Throughout this document, values are a machine-learned model's estimates of what the named functional would produce, not calculations or measurements. Some random noise has been added.

With exchange and correlation described by surrogate DFT-HSE06, the binding energy (positive if they attract) (between neutral defects) for Br on O's site next to interstitial Au in tetragonal SrTiO3 (I4/mcm) is about 1.8 eV.
Modelling the chlorine-chlorine pair (Cl_i–Cl_i) in cubic yttrium oxide (Ia-3) with surrogate DFT-HSE06, one finds that the E_bind (> 0 is attractive) for neutral defects is 1.00 eV.
According to surrogate DFT-HSE06, the association energy (energy released on pairing, with all species neutral) for hydrogen at a site normally held by Se and the Sc_Mo substitutional defect on neighbouring sites in 1L-MoSe2 equals 1.6 eV.
For a manganese–oxygen defect pair (MnSi–ON) in β-Si3N4 (P6_3/m, #176), we find the surrogate DFT-HSE06 pair binding energy (neutral defects, positive = bound) to be about 4.8 eV.
